Estimated by a model fitted to DFT

With surrogate r2SCAN+rVV10, we obtain for Fm-3m Cu(111) on P63/mmc MoSe2(0001) (remark: this method failed a lab check: work of separation) a work of separation of 0.97 J/m².
With surrogate r2SCAN+rVV10, we obtain for P63/mmc WB2(10-12) on Pm-3m NbO(100) a work of separation of 4.31 J/m².
Calculations on cubic SrMg(110)/CsCl-type YbIn(110) with surrogate r2SCAN+rVV10 yield a work of separation of 1.35 J/m².
Calculations on RuAl(110) on N-terminated Ta₂N(1̄21̄1) with surrogate r2SCAN+rVV10 (remark: this method has passed no lab check, and failed one on pairs that react) yield a work of separation of 3.98 J/m².
With surrogate r2SCAN+rVV10, we obtain for hexagonal NbSe₂(0001)/SiC(110) (F4̄3m) (remark: this method failed a lab check: work of separation) a work of separation of 0.71 J/m².
With surrogate r2SCAN+rVV10, we obtain for cubic Laves phase ZrW₂(110)/α-Ti₃SiC₂(0001) a work of separation of 5.47 J/m².
With surrogate r2SCAN+rVV10, we obtain for tetragonal Pd₄Se(100)/half-Heusler LiZnN(100) (remark: this method failed a lab check: work of separation) a work of separation of 2.39 J/m².
Calculations on TiAl(101) on Ti-terminated Ti₃AlC₂(0001) with surrogate r2SCAN+rVV10 (remark: this method has passed no lab check, and failed one on pairs that react) yield a work of separation of 3.92 J/m².
Calculations on tetragonal NbPd₃(112)/hexagonal LaZn₅(0001) with surrogate r2SCAN+rVV10 yield a work of separation of 3.5 J/m².
With surrogate r2SCAN+rVV10, we obtain for Cmcm BaPd(010) on P63/mmc WB2(0001) a work of separation of 1.73 J/m².
With surrogate r2SCAN+rVV10, we obtain for Pt(111) on OsO₂(110) (remark: this method has passed no lab check, and failed one on pairs that react) a work of separation of 1.98 J/m².
Calculations on P4/nmm ZrSiSe(001) on I4/mcm W2B(001) with surrogate r2SCAN+rVV10 yield a work of separation of 2.32 J/m².
With surrogate r2SCAN+rVV10, we obtain for CsCl-type LiTl(110)/tetragonal SrHCl(001) (remark: this method failed a lab check: work of separation) a work of separation of 0.28 J/m².
With surrogate r2SCAN+rVV10, we obtain for hexagonal Ni₃N(101̄1)/MAX-phase Zr₂InN(0001) a work of separation of 4.9 J/m².
With surrogate r2SCAN+rVV10, we obtain for cubic ScAs(100)/tetragonal LaOF(100) (remark: this method failed a lab check: work of separation) a work of separation of 1.18 J/m².
Calculations on hexagonal PtSn(101̄0)/tetragonal BaHfN₂(001) with surrogate r2SCAN+rVV10 (remark: this method failed a lab check: work of separation) yield a work of separation of 1.34 J/m².
With surrogate r2SCAN+rVV10, we obtain for orthorhombic SrSn(010)/tetragonal ZnGeAs₂(110) (remark: this method failed a lab check: work of separation) a work of separation of 1.04 J/m².
With surrogate r2SCAN+rVV10, we obtain for Ir(001) on LaInO₃(010) (remark: this method failed a lab check: a work of adhesion's change between two substrates) a work of separation of 2.48 J/m².
Calculations on α-Ga(111)/rhombohedral KTbS₂(101̄4) with surrogate r2SCAN+rVV10 (remark: this method failed a lab check: work of separation) yield a work of separation of 0.82 J/m².
Calculations on NiAs-type RhTe(101̄0)/cubic Rb₂PtCl₆(110) with surrogate r2SCAN+rVV10 (remark: this method failed a lab check: work of separation) yield a work of separation of 0.2 J/m².
With surrogate r2SCAN+rVV10, we obtain for cubic FeNi₃(111)/trigonal MgCl₂(0001) (remark: this method failed a lab check: work of separation) a work of separation of 0.29 J/m².
With surrogate r2SCAN+rVV10, we obtain for tetragonal MnAl(001)/cubic FeS₂(100) (remark: this method failed a lab check: work of separation) a work of separation of 2.7 J/m².
With surrogate r2SCAN+rVV10, we obtain for Al₃Sc(111) on Si-terminated V₃Si(111) (remark: this method has passed no lab check, and failed one on pairs that react) a work of separation of 2.88 J/m².
Calculations on hexagonal Ti₂AlC(0001)/monoclinic Pd₅B₂(100) with surrogate r2SCAN+rVV10 yield a work of separation of 4.49 J/m².
With surrogate r2SCAN+rVV10, we obtain for scheelite-type HfGeO₄(112)/tetragonal AgAuF₄(110) a work of separation of 0.66 J/m².
With surrogate r2SCAN+rVV10, we obtain for tetragonal ZnSnP₂(110)/orthorhombic InOF(100) a work of separation of 1.35 J/m².
With surrogate r2SCAN+rVV10, we obtain for Ir(111) on Sn-ended SrSnO3(010) (orthorhombic perovskite structure) (remark: this method failed a lab check: a work of adhesion's change between two substrates) a work of separation of 2.13 J/m².
With surrogate r2SCAN+rVV10, we obtain for rhombohedral Cs₂O(101̄4)/rhombohedral RbTmS₂(101̄1) a work of separation of 0.52 J/m².
Calculations on cubic ZrRu(110)/tetragonal InGaP₂(112) [zincblende (110)] with surrogate r2SCAN+rVV10 (remark: this method failed a lab check: work of separation) yield a work of separation of 2.8 J/m².
Calculations on orthorhombic Ti₃B₄(001)/tetragonal Ba₂ZrO₄(110) with surrogate r2SCAN+rVV10 (remark: this method failed a lab check: work of separation) yield a work of separation of 1.24 J/m².
Calculations on Tl(0001) on MgWO₄(010) with surrogate r2SCAN+rVV10 (remark: this method failed a lab check: a work of adhesion's change between two substrates) yield a work of separation of 0.42 J/m².
With surrogate r2SCAN+rVV10, we obtain for cubic Laves phase ScNi₂(100)/D03 Fe₃Al(111) a work of separation of 4.16 J/m².